Surrogate-model predictions

ML-estimated r²SCAN+rVV10 gives Cmcm YSi(001) on P21/c Pb2O3(100) (remark: this method failed a lab check: work of separation) a work of separation W_sep of 1.88 J/m². ML-estimated r²SCAN+rVV10 predicts that P63mc MoN(10-10) on P6/mmm YbSi2(11-21) has a work of separation W_sep of 2.63 J/m². ML-estimated r²SCAN+rVV10 predicts that a film of hexagonal Tm (0001) on B2 ErMg (111) has a work of separation W_sep of 2.33 J/m². ML-estimated r²SCAN+rVV10 predicts that Pm-3m FeCo(110) on Fd-3m PrPt2(111) has a work of separation W_sep of 3.63 J/m².